amorphous zirconium strontium oxynitride (Zr₀.₇₆Sr₀.₂₄O₀.₉₅₅N₀.₅₃₇); ML-r²SCAN (remark: a learned potential made the glass); static dielectric constant: 22.6
Nb2O5–ZnO–In2O3 glass (44.1 mol% Nb2O5, 42.5 mol% ZnO, 13.4 mol% In2O3); ML-r²SCAN (remark: a learned potential made the glass); static dielectric constant: 20.3
amorphous Zn57Sn30Al13 oxide; ML-r²SCAN (remark: a learned potential made the glass); static dielectric constant: 13.4
HfO2–La2O3–SrO glass (64.4 mol% HfO2, 14.9 mol% La2O3, 20.7 mol% SrO); ML-r²SCAN (remark: a learned potential made the glass); static dielectric constant: 19.1
amorphous Si43Zr37Mo20 oxide; ML-r²SCAN (remark: a learned potential made the glass); static dielectric constant: 9.9
Si0.78B0.22O0.76N0.76 glass; ML-r²SCAN (remark: a learned potential made the glass); static dielectric constant: 5.63
La2O3-Al2O3 glass (molar ratio 93:7); ML-r²SCAN (remark: a learned potential made the glass); static dielectric constant: 25.9
amorphous In28Ga25Sn24Al23 oxide; ML-r²SCAN (remark: a learned potential made the glass); static dielectric constant: 13.0
amorphous Zn66In15Sn10Ti9 oxide; ML-r²SCAN (remark: a learned potential made the glass); static dielectric constant: 15.2
Ge40Sb20Te13S27 glass (at.%); ML-r²SCAN (remark: a learned potential made the glass); static dielectric constant: 25.8
Ge49Si17S34 glass (at.%); ML-r²SCAN (remark: a learned potential made the glass); static dielectric constant: 14.9
Si16S84 glass (at.%); ML-r²SCAN (remark: a learned potential made the glass); static dielectric constant: 4.54
amorphous In76Ga13Al6Ge5 oxide; ML-r²SCAN (remark: a learned potential made the glass); static dielectric constant: 14.9
Al2O3–La2O3–SiO2–HfO2 glass (45.2 mol% Al2O3, 16.1 mol% La2O3, 24.2 mol% SiO2, 14.5 mol% HfO2); ML-r²SCAN (remark: a learned potential made the glass); static dielectric constant: 11.8
HfO2–Ta2O5–La2O3 glass (90.7 mol% HfO2, 6 mol% Ta2O5, 3.3 mol% La2O3); ML-r²SCAN (remark: a learned potential made the glass); static dielectric constant: 19.7
amorphous N44Si36Nb20 oxide; ML-r²SCAN (remark: a learned potential made the glass); static dielectric constant: 8.2
HfO2-TiO2-ZrO2 glass (molar ratio 55:33:12); ML-r²SCAN (remark: a learned potential made the glass); static dielectric constant: 22.5
Ta2O5–Al2O3 glass (56 mol% Ta2O5, 44 mol% Al2O3); ML-r²SCAN (remark: a learned potential made the glass); static dielectric constant: 12.8
Al2O3–BaO–HfO2 glass (28.2 mol% Al2O3, 37.2 mol% BaO, 34.6 mol% HfO2); ML-r²SCAN (remark: a learned potential made the glass); static dielectric constant: 12.3
In2O3–HfO2 glass (36.1 mol% In2O3, 63.9 mol% HfO2); ML-r²SCAN (remark: a learned potential made the glass); static dielectric constant: 17.8
Y0.3P0.28Nb0.27Si0.15O1.97N0.1 glass; ML-r²SCAN (remark: a learned potential made the glass); static dielectric constant: 12.4
amorphous Ta83Al11Zn6 oxide; ML-r²SCAN (remark: a learned potential made the glass); static dielectric constant: 16.9
Al2O3–In2O3–GeO2–SiO2 glass (54.6 mol% Al2O3, 13.4 mol% In2O3, 21.8 mol% GeO2, 10.1 mol% SiO2); ML-r²SCAN (remark: a learned potential made the glass); static dielectric constant: 9.5
glassy Al48Sn23Si29 (at.%); ML-r²SCAN (remark: a learned potential made the glass); static dielectric constant: 18.4